However they are worded, all statements below give machine-learned estimates of the named method's results, not calculations or measurements. Some random noise has been added.

Based on ML-HSE06, the interstitial binding energy (relative to the existing neutral cluster and a distant neutral interstitial, positive if bound) for a single vanadium interstitial attached to a vacancy with two Mg on neighbouring lattice sites in germanium is estimated at 2.6 eV.
The ML-HSE06 data give the neutral-pair binding energy (positive when the pair is more stable than its separate neutral parts) for the nearest-neighbour configuration of one Au atom in place of a host Ge atom and the Cd-on-Si substitution in SiGe, ordered as zinc blende (the real alloy is random) as about 0.9 eV.
Using ML-HSE06, we find that the capture energy (drop in energy on adding one neutral interstitial to the neutral cluster) for a single Ta interstitial added to a monovacancy with one C substituted in its first shell in Ge is 4.9 eV.
ML-HSE06 | the defect in Ge (Fd-3m) made by adding W at an interstitial site to the dopant-decorated vacancy Be2V | neutral-interstitial binding energy | about 2.81 eV
For interstitial Nb and the Fe_Si substitutional defect side by side in SiGe, ordered as zinc blende (the real alloy is random) (remark: all defects neutral), the pairwise binding energy expected from ML-HSE06 is about 2.5 eV.
Entry for the 1NN complex of the W_i defect with the Nb interstitial in germanium: ML-HSE06 pair binding strength (energy by which the neutral pair lies below its separate neutral constituents) = 1.7 eV.
For reference, the ML-HSE06 neutral-interstitial binding energy for a vacancy decorated with two Si on adjacent substitutional sites in germanium with the Cr interstitial attached is 3.78 eV.
For SiGe, ordered as zinc blende (the real alloy is random) containing Ta occupying one Ge site and a vacant Si site as nearest neighbours, the pair stabilization energy (energy saved by combining two neutral defects into a neutral complex) at the ML-HSE06 level of theory is 2.66 eV.
The ML-HSE06 result for the binding energy (separated minus paired, all defects neutral) of one Bi atom in place of a host Ge atom with Ni occupying one Ge site as its nearest neighbour in Ge is about 1.59 eV.
Note that the ML-HSE06 defect binding energy (pair and separate parts all uncharged, positive means bound) for one Pt atom in place of a host Ge atom with Ru occupying one Si site as its nearest neighbour in SiGe (F-43m) is 0.2 eV.
The predicted pair binding energy (energy of the isolated neutral defects minus that of the neutral pair) for a pair of adjacent defects in SiGe comprising the As-on-Ge substitution and an extra O atom between lattice sites, using ML-HSE06, is 0.5 eV.
Here the pair binding energy for the nearest-neighbour configuration of one Hf atom in an interstitial position and the Al interstitial in silicon (remark: all defects neutral) is given by ML-HSE06 as about 1.02 eV.
ML-HSE06 | Si (Fd-3m) with the Ba_Si substitutional defect sitting right next to the Zn-on-Si substitution | pair dissociation energy (energy needed to split the neutral pair into isolated neutral defects) | 1.8 eV
In this work, the trapping energy (energy released when the neutral cluster binds one more neutral interstitial) for a monovacancy with three Bi substituted in its first shell in Si with a single Ti interstitial attached at the ML-HSE06 level is 1.3 eV.
